amorphous Sn75In16Ga9 oxide by ML-r2SCAN+rVV10 (remark: a learned potential made the glass) → gravimetric density 6.56 g/cc
a-Hf13Sn10Si5.3Te5O66.7 by ML-r2SCAN+rVV10 (remark: a learned potential made the glass) → gravimetric density 6.67 g/cc
amorphous Ge23P11Si11Te55 by ML-r2SCAN+rVV10 (remark: a learned potential made the glass) → gravimetric density 4.89 g/cc
amorphous Zn51Ti28Ta21 oxide by ML-r2SCAN+rVV10 (remark: a learned potential made the glass) → gravimetric density 5.92 g/cc
a-Al–Si–La–O–N (15.2 at.% Al, 14.8 at.% Si, 8 at.% La, 57 at.% O and 5 at.% N) by ML-r2SCAN+rVV10 (remark: a learned potential made the glass) → gravimetric density 3.69 g/cc
a-GeSbSe (atomic ratio Ge:Sb:Se = 32:15:53) by ML-r2SCAN+rVV10 (remark: a learned potential made the glass) → gravimetric density 4.88 g/cc
non-crystalline titanium silicon lutetium oxide (Si/(Ti+Si+Lu) = 0.36, Lu/(Ti+Si+Lu) = 0.11) by ML-r2SCAN+rVV10 (remark: a learned potential made the glass) → gravimetric density 3.83 g/cc
amorphous Ti45Si28Fe27 by ML-r²SCAN (remark: a learned potential made the glass) → gravimetric density 5.15 g/cc